{"compound": "Zr9Ti2Sn5O32", "space_group": "P2, monoclinic", "method": "ML-r²SCAN", "static dielectric constant": 25.0}
{"compound": "Ti2Nb2N5", "space_group": "C2/m, monoclinic", "method": "ML-r²SCAN", "bulk modulus [GPa]": 267}
{"compound": "LuBO3(01-12)", "space_group": "R-3c, rhombohedral", "system": "from the bulk band edges", "method": "ML-r2SCAN+U", "ionization energy [eV]": 7.69}
{"compound": "YxBi1−xScO3 (x = 0.5)/LaScO3 interface, coherently strained to (001)-oriented Sr0.5Ca0.5HfO3", "method": "an ML model of a dielectric-dependent hybrid + spin-orbit coupling", "remark": "this method failed a lab check", "hole barrier from the first layer into the second [eV]": 0.85}
{"compound": "rhombohedral Al2O3(01-12) with a cubic ScPt(110) overlayer", "method": "ML-r2SCAN+rVV10", "remark": "this method failed a lab check", "work of separation [J/m²]": 1.71}
{"compound": "Al0.4375Ga0.5625As/In0.875Ga0.125As on In0.375Ga0.625As(001)", "method": "ML-HSE06 + spin-orbit coupling", "remark": "this method failed a lab check", "electron barrier from the first layer into the second [eV]": -0.86}
{"compound": "interface between RuAl(110) and bixbyite-structured Sc2O3(110)", "method": "ML-r2SCAN+rVV10", "remark": "this method failed a lab check", "work of separation [J/m²]": 1.38}
{"compound": "La6As2PS3", "space_group": "Cm", "method": "ML-r2SCAN+rVV10", "plasma frequency [eV]": 3.82}
{"compound": "LiBaTiNbO6", "space_group": "F-43m, cubic", "method": "ML-HSE06", "formation energy [eV per atom]": -2.89}
{"compound": "monolayer WSe2 on RuO2(110)", "method": "ML-r2SCAN+rVV10", "unrelaxed work of separation [J/m²]": 0.42}
{"compound": "amorphous Al53Hf47 oxynitride with 12% N", "method": "ML-r2SCAN+rVV10", "remark": "a learned potential made the glass", "formation energy [eV/atom]": -3.21}
{"compound": "La2Pd4SbAs3(112)", "space_group": "P-4m2, tetragonal", "method": "ML-r²SCAN", "surface energy [J/m²]": 0.83}
{"compound": "Au2GeS3", "space_group": "Cmc21, orthorhombic", "method": "ML-r2SCAN+rVV10", "shear modulus [GPa]": 12.3}
{"compound": "Sn2Se5", "space_group": "C2/m, monoclinic", "method": "ML-r2SCAN+rVV10", "electron effective mass [electron masses]": 0.252}
{"compound": "amorphous SiO2/HfO2 stack with an oxide layer whose cations are 50% rubidium and 50% yttrium", "method": "ML-r²SCAN", "remark": "a learned potential made the glass; this method failed a lab check; the HfO2 is largely crystalline", "threshold shift [V]": -1.264}
{"compound": "amorphous GeTeSe (atomic ratio Ge:Te:Se = 41:20:39)", "method": "ML-r2SCAN+rVV10", "remark": "a learned potential made the glass", "density [g/cm³]": 4.82}
{"compound": "BaWO4", "space_group": "I41/a, tetragonal", "method": "ML-r²SCAN", "mean linear thermal expansion at 300 K [ppm/K]": 11.4}
{"compound": "KNbO3/PbTiO3 interface, coherently strained to (001)-oriented CaZr0.5Ge0.5O3", "method": "an ML model of a dielectric-dependent hybrid + spin-orbit coupling", "remark": "this method failed a lab check", "electron barrier from the first layer into the second [eV]": 0.57}
{"compound": "WUO6(001)", "space_group": "P21/c, monoclinic", "method": "ML-r2SCAN+U", "ionization energy [eV]": 8.55}
{"compound": "RbK2ZnH5", "space_group": "I4/mcm", "system": "(001) surface", "method": "ML-r²SCAN", "surface energy [J/m²]": 0.29}
{"compound": "Ba2Rh2Si", "space_group": "C2/c", "method": "ML-r²SCAN", "formation energy [eV per atom]": -0.59}
{"compound": "Y4Cd4As3PO4", "space_group": "C2/m, monoclinic", "method": "ML-r2SCAN+rVV10", "formation energy [eV per atom]": -2.00}
{"compound": "TiSb2 on CdZnTe2(001)", "method": "ML-r²SCAN", "interface energy [J/m²]": 0.75}
{"compound": "YPt2Ag(110)", "space_group": "Fm-3m, cubic", "method": "ML-r²SCAN", "work function [eV]": 3.92}
{"compound": "PbZrxSn1−xO3 (x = 0.25)/SrxPb1−xTiO3 (x = 0.5) interface, coherently strained to (001)-oriented NaNbO3", "method": "an ML model of a dielectric-dependent hybrid + spin-orbit coupling", "remark": "this method failed a lab check", "electron barrier from the first layer into the second [eV]": -0.35}
{"compound": "Y4BiAs3", "space_group": "P63/mmc", "method": "ML-r2SCAN+D4", "formation energy [eV per atom]": -1.62}
{"compound": "P63mc ZnO(0001)B on R-3 In6WO12(0001)", "method": "ML-r2SCAN+rVV10 with HSE06 band edges", "valence offset (film less substrate) [eV]": 0.90}
{"compound": "K2In2BiAs", "space_group": "P4/nmm", "method": "ML-r2SCAN+rVV10", "mean linear thermal expansion at 300 K [ppm/K]": 21.8}
{"compound": "Al2(SeO3)3", "space_group": "P21/c, monoclinic", "system": "O interstitial, in the growth that favours it most", "method": "ML-r2SCAN with HSE06 band edges", "remark": "further charges may be stable", "formation energy with Fermi level in mid gap [eV]": 1.91}
{"compound": "Rh", "space_group": "Fm-3m", "system": "dilute In solute", "method": "ML-r²SCAN", "heat of solution from its element [eV]": -0.41}
{"compound": "TixZr1−xO2 (x = 0.9) on an InP substrate", "method": "ML-r2SCAN with hybrid band edges", "remark": "a learned potential made the glass; this method failed a lab check", "electron barrier [eV]": 1.24}
{"compound": "Sr4Ga6O12S", "space_group": "I-43m, cubic", "method": "ML-r²SCAN", "static dielectric constant": 9.3}